Values estimated by a neural network for materials that may not exist (not first-principles results).

- Pd3Ni7 (C2/m, monoclinic): ML-r2SCAN E_coh (SOC) 4.4 eV atom⁻¹
- K2IrRhNF13 (C2221, orthorhombic): ML-r2SCAN E_coh (SOC) 3.5 eV atom⁻¹
- Pb6(SbAs4O16)(AsO4) (P-4, tetragonal): ML-r2SCAN E_coh (SOC) 4.0 eV atom⁻¹
- HfScBiP (P-6m2, hexagonal): ML-r2SCAN E_coh (SOC) 4.8 eV atom⁻¹
- Mn9Al14VCo3Pd (I-4m2, tetragonal): ML-r2SCAN E_coh (SOC) 4.0 eV atom⁻¹
- Ta3MoSeTe7 (R3m, rhombohedral): ML-r²SCAN+rVV10 E_coh (SOC) 4.4 eV atom⁻¹
- Ca16Sn8As7N8 (P1, triclinic): ML-r2SCAN E_coh (SOC) 4.0 eV atom⁻¹
- Sr2SmTiGaO7 (Cc): ML-r2SCAN E_coh (SOC) 6.1 eV atom⁻¹
- TbAgOS (P2221): ML-r2SCAN E_coh (SOC) 5.3 eV atom⁻¹
- K6CaCl8 (Fm-3m, cubic): ML-r²SCAN+rVV10 E_coh (SOC) 3.6 eV atom⁻¹
- Hf5GaSb2 (I4/mcm, tetragonal): ML-r2SCAN E_coh (SOC) 5.4 eV atom⁻¹
- K2HgSiTe2Se2 (C2, monoclinic): ML-r²SCAN+rVV10 E_coh (SOC) 2.9 eV atom⁻¹
- RhIF2 (C2/m, monoclinic): ML-r²SCAN+rVV10 E_coh (SOC) 3.5 eV atom⁻¹
- Y2PtAl4Ge2 (P21/m, monoclinic): ML-r2SCAN E_coh (SOC) 4.7 eV atom⁻¹
- HfZrAgRh (F-43m, cubic): ML-r2SCAN E_coh (SOC) 5.3 eV atom⁻¹
- Cu2Au2Sn3 (Cmmm, orthorhombic): ML-r2SCAN E_coh (SOC) 3.4 eV atom⁻¹